Estimates for ideal, clean interfaces

## La₂O₃(0001) [P3̄m1]/Sr₂PdO₃(001) [Immm]
ML-predicted r2SCAN+rVV10 results
work of separation: 1.24 J/m²

## ScAl₃(111) [Pm3̄m]/V₂GaC(0001) [P6₃/mmc]
ML-predicted r2SCAN+rVV10 results
work of separation: 4.5 J/m²

## HfN(100) [Fm3̄m]/BaMg₂As₂(0001) [P3̄m1]
ML-predicted r2SCAN+rVV10 results
remark: this method failed a lab check: work of separation
work of separation: 0.97 J/m²

## Fm-3m HfB12(111) on P-3c1 Mg4Nb2O9(0001)
ML-predicted r2SCAN+rVV10 results
remark: this method failed a lab check: work of separation
work of separation: 1.08 J/m²